Rough figures, taken from calculations and perturbed at random.

This section concerns orthorhombic Zn₂SnO₄(001) [spinel (100)] covered by cubic Ir₃Ge₇(100) (remark: this method failed a lab check: a barrier's change between two metals on one substrate), whose Schottky barrier to the conduction band in approximate r2SCAN+rVV10 with HSE06 band edges is 0.20 eV.
The approximate r2SCAN result for the lowest total energy found for defects 4.21 Å apart minus that of the nearest pair in the 0 charge state of a complex of nitrogen incorporated on the oxygen sublattice and fluorine incorporated on the oxygen sublattice in zircon (ZrSiO₄) is 0.1 eV.
For a complex of a missing gallium atom and hafnium incorporated on the indium sublattice in indium gallium zinc oxide (P2/m, alloy in an ordered configuration) (remark: the host may rearrange around Hf_In–v_Ga(+1); Hf_In–v_Ga can rearrange into a lower defect; the host may rearrange around v_Ga(0); v_Ga can rearrange into a lower defect), the Eb ((Hf_In-v_Ga)⁺¹ from Hf_In⁺¹ + v_Ga⁰, positive means attraction) at the approximate r2SCAN level of theory is 0.4 eV.
The approximate HSE06 value of the E_seg (from bulk Si) for interstitial Cu at the GaP/Si(001) interface (areal density 1.69 × 10¹⁴ cm⁻²) is -0.05 eV.
According to approximate r2SCAN with HSE06 band edges, the Schottky barrier to the conduction band for IrSi in contact with CdTe(001) (remark: this method failed a lab check: a barrier's change between two contacts on one III–V crystal; this method failed a lab check: a barrier's change between two nitrides or other such compounds on Si or Ge) equals 0.20 eV.
With exchange and correlation described by approximate dielectric-dependent hybrid with spin–orbit coupling, the barrier height for holes going from LaAl₀.₂₅Lu₀.₇₅O₃ to Ba₀.₅Pb₀.₅HfO₃ for LaAl0.25Lu0.75O3/Ba0.5Pb0.5HfO3 on LaInO3(001) is about -0.11 eV.
According to approximate r2SCAN+rVV10 with HSE06 band edges, the Schottky barrier to the conduction band for the Rh(111)–SrMoO₄(001) interface equals about 1.7 eV.
With approximate r2SCAN (VASP, unrelaxed, k points: 4), the ΔE_seg (bulk reference) for the selenium dopant replacing silicon at site 1 of atomic plane 2 (coordinated by 4 Si) at the interface between silicon and amorphous Ti₀.₅₀Si₀.₅₀, sample 14 is about -1.27 eV.
For F on O's site next to a vacancy of O in hexagonal La2O3 (P-3m1) (remark: a level of F_O(0) may be missing), the approximate HSE06 Eb (neutral pair from neutral constituents, positive means attraction) is about -0.7 eV.
Applied to In in place of Al or Ga at the interface of AlAs on GaAs(001) (1.56×10¹⁴ per cm²), approximate r2SCAN gives the energy change on moving the impurity from the interior of GaAs to the interior of AlAs as about -0.1 eV.
In this work, the barrier height for holes going from ZrS₂ to Mo₀.₅W₀.₅S₂ for a vertical Mo₀.₅W₀.₅S₂/ZrS₂ heterostructure of monolayers (remark: this method failed a lab check: barrier for holes) at the approximate r2SCAN+rVV10 with HSE06 band edges level is about -0.97 eV.
In this work, the Eb ((Ga_Sn-Ga_Sn)⁻² from Ga_Sn⁻¹ + Ga_Sn⁻¹, positive means attraction) for a complex of gallium incorporated on the tin sublattice and gallium incorporated on the tin sublattice in rutile stannic oxide at the approximate PBE0 level is about -0.27 eV.
For the work of separation per unit area for a rock-salt HoAs(100)/orthorhombic Zn₂SnO₄(010) [spinel (110)] stack (remark: this method failed a lab check: work of separation), the approximate r2SCAN+rVV10 value is 1.87 J/m².
